BiAlSeCl4 (space group C2/c)
functional: ML-r2SCAN+rVV10
transverse sound speed: 1.3 km/s

SnCo4Nb (space group R3m)
functional: ML-r²SCAN
transverse sound speed: 2.3 km/s

Bi5Ho6Te (space group C2/m)
functional: ML-r2SCAN+rVV10
transverse sound speed: 2.0 km/s

Sc3PtMg (space group P21/m)
functional: ML-r²SCAN
transverse sound speed: 2.3 km/s

WAlO4 (space group Pmn21)
functional: ML-r2SCAN+U
transverse sound speed: 4.0 km/s

GaZr2SrGe (space group P4/nmm)
functional: ML-r²SCAN
transverse sound speed: 2.5 km/s

ordered SrRh2Sn0.5Si1.5 (space group P-4m2)
functional: ML-r²SCAN
transverse sound speed: 2.6 km/s

Pd3Mo16Ag4Ni9Ca8 (space group R-3m)
functional: ML-r²SCAN
transverse sound speed: 2.5 km/s

PrRbSi2Se2 (space group P-1)
functional: ML-r2SCAN+rVV10
transverse sound speed: 2.0 km/s

Al2CuGe9Se16 (space group P-3)
functional: ML-r2SCAN+rVV10
transverse sound speed: 1.8 km/s

Rh2Co4F17 (space group C2/m)
functional: ML-r2SCAN+U
transverse sound speed: 2.7 km/s

Al9Yb2 (space group P21/c)
functional: ML-r²SCAN
transverse sound speed: 3.0 km/s